Learned estimates of DFT results for real and hypothetical materials (not first-principles results)

According to ML-r2SCAN+rVV10, CsNaWS4 in P21/m has a me* of 1.52 mₑ. According to ML-r2SCAN+U, Li8U3VO4F16 in P-1 has a me* of 25.5 mₑ. According to ML-r2SCAN+rVV10, In4HfSe8 in R3m has a me* of 0.168 mₑ. At the ML-r²SCAN level, Na2CdPtO4 in P2/m shows a me* of 0.83 mₑ. At the ML-r²SCAN level, CaNa2V4S12 in P4/nbm shows a me* of 4.6 mₑ. At the ML-r2SCAN, without spin-orbit coupling, over all directions level, InGa3O6 in Pna21 shows a me* of 0.256 mₑ. According to ML-r2SCAN+rVV10, FrCsKAlP2 in Ibam has a me* of 0.277 mₑ. At the ML-r2SCAN+rVV10 level, Sr2Bi2O2Te3 in C2/m shows a me* of 0.37 mₑ. According to ML-r²SCAN, LiNH2SO3 in Pca21 has a me* of 0.60 mₑ. At the ML-r2SCAN+U level, TlCu3Ni3Ga(P2O7)4 in P1 shows a me* of 17.5 mₑ. At the ML-r2SCAN+rVV10 level, C5Li13Cl3O4S in P-1 shows a me* of 1.84 mₑ. At the ML-r2SCAN+rVV10 level, CsInCuBr6 in P1 shows a me* of 12.6 mₑ. According to ML-r2SCAN+U, VOF2 in Cmcm has a me* of 3.2 mₑ. At the ML-r2SCAN+rVV10 level, Tm(OH)2Br in Pnma shows a me* of 1.06 mₑ. According to ML-r2SCAN+rVV10, Nd2(C2O4)3·6H2O in P-1 has a me* of 8.9 mₑ. At the ML-r²SCAN level, SrZn3O4 in P21 shows a me* of 0.30 mₑ. According to ML-r2SCAN+U, Co3As6O20 in C2221 has a me* of 23.1 mₑ. According to ML-r2SCAN+rVV10, Rb4SnSiSe6 in Cm has a me* of 1.02 mₑ. According to ML-r2SCAN+rVV10, Ac6H6N2OS2 in P21 has a me* of 0.91 mₑ. According to ML-r2SCAN+rVV10, C13Li15FP2O2 in P-1 has a me* of 1.20 mₑ. At the ML-r²SCAN level, Mg3(CO3)2(OH)2 in P21/c shows a me* of 0.87 mₑ. According to ML-r²SCAN, A-site-ordered spinel CuGaCr4S8 has a me* of 0.43 mₑ. At the ML-r2SCAN+rVV10 level, Cd6Te5S in R32 shows a me* of 0.137 mₑ. At the ML-r²SCAN level, Fr2MnH5 in I4mm shows a me* of 1.64 mₑ.